crystal	theory	remark	estimated Eg (without band tails) [eV]
amorphous Ge24As27Te49	ML-HSE	a learned potential made the glass	1.35